Estimates, from a fitted model

Columns: ML-estimated highest phonon frequency [cm⁻¹]; ML-estimated Debye temperature [K]; ML-estimated Young's modulus E [GPa]
NaGdBr4 (P-1, #2) | 198, 150, 21
Zn7Sn3O15 | 691, 430, 160
P4/mmm BaCuO2 | 520, 356, 120
FeAlO(SnO4) | 818, 594, 230
La2Sn2PbSe2O13 | 822, 334, 100
Ta4Pt3Te16 | 206, 164, 54
Y2SnI2 | 187, 177, 38
Yb4Mg6Sn3Se18 | 273, 219, 57